Surrogate-model predictions

According to ML-r²SCAN+rVV10, hexagonal Sr(10-11)/rhombohedral RbTbS2(10-14) (remark: this method failed a lab check: work of separation) has a work of separation of 0.9 J/m².
At the ML-r²SCAN+rVV10 level, cubic Fe4N(100)/C15 YRh2(111) shows a work of separation of 3.5 J/m².